Estimated by a model fitted to DFT

According to ML-r2SCAN+rVV10, a hexagonal Ti2AlN (10-10)/tetragonal Ti2N (110) stack has a work of separation per unit area of 3.06 J m⁻².
According to ML-r2SCAN+rVV10, a W (110) (Pm-3n)/trigonal CaMg2N2 (10-11) stack (remark: this method failed a lab check: work of separation) has a work of separation per unit area of 2.75 J m⁻².
At the ML-r2SCAN+rVV10 level, an orthorhombic ScGe (111)/trigonal Tm2O2S (0001) stack (remark: this method failed a lab check: work of separation) shows a work of separation per unit area of 1.52 J m⁻².
According to ML-r2SCAN+rVV10, a tetragonal VNi3 (001)/cubic YNi2 (110) stack has a work of separation per unit area of 4.24 J m⁻².
According to ML-r2SCAN+rVV10, Pnnm RuSb2(010) on I4/mmm Bi2O2Se(101) has a work of separation per unit area of 0.37 J m⁻².
At the ML-r2SCAN+rVV10 level, Fm-3m CaF2(110) on Pnma LaGaO3(001) shows a work of separation per unit area of 1.17 J m⁻².
According to ML-r2SCAN+rVV10, P42/mnm CrO2(100) on P42/mnm IrO2(110) has a work of separation per unit area of 1.91 J m⁻².
At the ML-r2SCAN+rVV10 level, Fm-3m Rh(111) on P63/mmc Pt2B(10-10) shows a work of separation per unit area of 4.14 J m⁻².